Learned estimates of DFT results for materials that may not exist (not simulated directly)

The (21-31) surface of La6VO12 in R-3 was studied in ML-r²SCAN, where its surface energy σ equals 0.6 J/m². Within ML-r²SCAN+rVV10 with HSE06 band edges, P6/mmm TiB2(0001) on Fm-3m Cs2GeF6(111), fit 3 (remark: this method failed a lab check) is found to have an electron Schottky barrier of 1.3 eV. Within ML-r²SCAN+rVV10, ThSn$_2$Bi$_2$SbSe$_9$ in P1 (remark: without LO-TO splitting) is found to have a maximum zone-center phonon frequency (no LO-TO splitting) of 200 1/cm. amorphous Zn78Sn17Ga5 oxide was studied in ML-r²SCAN (remark: a learned potential made the glass), where its ε$_s$ equals 13. Cs2PbGeBr6 in Cmcm was studied in ML-r²SCAN+rVV10, where its formation enthalpy equals -1.4 eV/atom. Within ML-r²SCAN, NbV on amorphous Al2O3 with 2 O/nm² between them (remark: a learned potential made the glass) is found to have a work of separation W$_{sep}$ without relaxation of 2.7 J/m². Within ML-r²SCAN, Mg$_3$Rh$_2$PtIn$_3$ in P$\bar{6}$2m is found to have an intraband plasma frequency of 4.7 eV. Within an ML model of a dielectric-dependent hybrid + SOC, the junction between Ba$_{0.5}$Sr$_{0.5}$Hf$_{0.25}$Ge$_{0.75}$O$_3$ and Bi$_{0.5}$La$_{0.5}$ScO$_3$ (substrate: SrSnO$_3$(001)) (remark: this method failed a lab check) is found to have a valence band offset ΔE$_v$ (positive if lower in the second layer) of -0.9 eV. Within ML-r²SCAN with HSE06 band edges, Li replacing Sr in Sr$_6$SeS$_5$ in C2/m (remark: further charges may be stable) is found to have a trap level E$_t$ − E$_v$ (0/−) of 0.6 eV. Ag$_4$Ga$_3$Ge$_3$O$_{12}$(BH$_4$) in P$\bar{4}$3n was studied in ML-r²SCAN, where its m$_e$* equals 0.4 m₀. RaZrO$_3$ in P2$_1$/c was studied in ML-r²SCAN, where its bulk elastic modulus equals 107 GPa. Within ML-r²SCAN, a CaSi$_2$O$_5$(110) slab in C2/c (from the bulk band edges) is found to have a VBM depth below vacuum of 7.8 eV. RbNd$_2$PTe$_2$ in P$\bar{3}$m1 was studied in ML-r²SCAN+rVV10, where its bulk elastic modulus equals 42 GPa. the RuO$_2$(110)–monolayer GaSe interface was studied in ML-r²SCAN+rVV10 with HSE06 band edges (remark: this method failed a lab check), where its electron Schottky barrier equals 2.1 eV. InSiO3 in P-31m was studied in ML-r²SCAN, where its electronic contribution to the dielectric constant from r2SCAN equals 3.5. Within ML-HSE, Pb5OS4 in I4/m is found to have an estimated energy gap of 1.0 eV.